Machine-learning estimates, not calculations

Crystal, Symmetry, Case, Functional, Remark, Result
wurtzite ZnO, -, C-on-O substitution and Al substituting for Zn on neighbouring sites, ML-estimated HSE06, shallow levels aren't counted, +3/+1 level below the conduction band minimum 2.28 eV
BeO, P63mc, "S migration by the vacancy mechanism, wurtzite, on O's site, paired with a vacancy of O, charge 0", estimated r2SCAN, -, migration energy 5.08 eV
Ga2O3, -, "interstitial W atom with charge +3, β-phase", estimated r2SCAN, -, migration barrier 1.43 eV
orthorhombic Si2N2O, -, Ba_Si-In_Si pair, ML-predicted HSE06, -, "complex binding energy, Ba_Si(0) + In_Si(-1) → Ba_Si–In_Si(-1) 0.65 eV"